Estimates, from a fitted model

Columns: ML-estimated bandgap [electronvolts]; ML-estimated high-frequency dielectric constant; ML-estimated Young's modulus [GPa]; ML-estimated melting temperature [kelvin]
Pd4As2Br3 = 1.55 7.1 39.9 790
Ca2MnTi2O7 = 2.40 4.5 173 1800
rhombohedral Rb3Cr(ONa)6 (#167) = 2.04 2.9 55 1100
YIn(SbO4)2 = 3.64 3.9 184 1800
Cd2GeSe4 = 1.83 6.8 45.0 1100
ZnInSbS = 0.97 9 63 1200
FeHF = 3.41 3.1 82 920
Ba1.6Ca0.4As2Se3O15 = 4.64 3.1 69 1000
hexagonal Cu0.79Mg0.21O (#186) = 1.52 6.3 138 1500
La0.91Ce0.09P3O9 = 7.73 2.6 77 1200
tetragonal NaAlS2 (#109) = 4.37 3.8 39.0 1300
HfS1.8Se0.2 = 1.64 7.2 66 1700
strontium selenogallate (SrGa2Se4) = 2.93 5.7 52 1300
Tl4PbBr6 = 2.81 5.4 20.3 630
NaYSe2 = 3.23 5.3 65 1700
tetragonal Rb1.66Fe0.86Ti7.14O16 (#87) = 2.04 4.7 155 1700
EuCdGe0.08Sn0.92S4 = 2.28 5.5 49.6 1300
RbGd(SeO4)2 = 4.68 3.0 49.6 1100
BaAg2SiSe4 = 1.79 6.4 41.1 1200
LaCl2.4I0.6 = 5.66 3.8 38.9 1100
Ibam Rb4EuP2S8 = 2.39 3.7 26.4 1100
K3YbGe2O7 = 3.84 2.8 86 1600
orthorhombic Zn2Cd0.8Hg0.2Te3 (#62) = 1.66 7.5 52 1300
Fm-3m Rb2LiLuCl6 = 7.59 2.7 30.7 1000